Neural-network predictions for materials that may not exist (not simulated directly).

[ML-DFT-r2SCAN] trigonal Zr2Si5SnIr3Rh3 in P3m1, No. 156: predicted band gap with spin-orbit coupling = 0.0 eV
[ML-DFT-r2SCAN] orthorhombic BaHfFe3Ag2 in Immm, No. 71: rms Fermi velocity = 3.2 ×10⁵ m/s